A machine-learned model estimated all of the following values to approximate the stated functional; they are not calculations or measurements. Some random noise has been added.

For the nearest-neighbour configuration of the Te-on-O substitution and one Li atom in an interstitial position in anatase TiO2, the pair binding strength (energy by which the neutral pair lies below its separate neutral constituents) expected from ML-predicted HSE06 is 0.4 eV.
The ML-predicted HSE06 functional places the defect-pair binding energy (all species neutral, positive for attraction) for the first-neighbour pair formed by interstitial Ta and a single O interstitial in InP (F-43m) at 1.9 eV.
Turning to the nearest-neighbour pair of one C atom in place of a host Ga atom and the W-on-Ga substitution in Ga2O3 (C2/m), the ML-predicted HSE06 binding energy (drop in energy from two distant neutral defects to one neutral pair) amounts to -0.2 eV.
With the ML-predicted HSE06 functional, the pairing energy (isolated neutral defects minus neutral pair, positive if bound) for the nearest-neighbour configuration of interstitial N and substitutional Y on the Ga site in zinc-blende GaP works out to 1.3 eV.
The ML-predicted HSE06 data give the binding energy (separated minus paired, all defects neutral) for Ni at a site normally held by Y in the first coordination shell of the Se-on-O substitution in Y2O3 (Ia-3) as 2.3 eV.
The table lists the ML-predicted HSE06 binding energy (energy released when two neutral defects form a neutral pair) for the 1NN complex of C occupying one O site with a single S interstitial in polar orthorhombic HfO2 as 2.3 eV.
Within ML-predicted HSE06, the defect-defect binding energy for the Pt_Te substitutional defect and substitutional Sn on the Te site on neighbouring sites in monolayer MoTe2 (remark: all defects neutral) comes to about 1.0 eV.
With ML-predicted HSE06, the binding energy (separated minus paired, all defects neutral) for the nearest-neighbour configuration of the Zn interstitial and a single Ti interstitial in bulk 2H-MoS2 is 0.6 eV.
Next is WSe2 (P63/mmc) containing Ba at a site normally held by W and Li substituting for W as nearest neighbours, where ML-predicted HSE06 puts the neutral binding energy (referenced to the two isolated neutral defects, positive if pairing is favoured) at 0.5 eV.
Property: pairwise binding energy; system: one Mg atom in place of a host In atom as a nearest neighbour of a single S atom replacing P in InP (F-43m) (remark: all defects neutral); ML-predicted HSE06 value: 1.6 eV.
For reference, the ML-predicted HSE06 defect-defect binding energy for an interstitial Ag atom paired with the F interstitial at nearest-neighbour distance in orthorhombic Si2N2O (remark: all defects neutral) is 4.18 eV.
Evaluating the pair dissociation energy (energy needed to split the neutral pair into isolated neutral defects) for substitutional F on the S site directly beside the Co adatom in monolayer MoS2 with ML-predicted HSE06 gives about 1.3 eV.
With ML-predicted HSE06, the binding energy for an extra Sc atom between lattice sites paired with a single Zr interstitial at nearest-neighbour distance in wurtzite GaN (remark: all defects neutral) is about 0.4 eV.
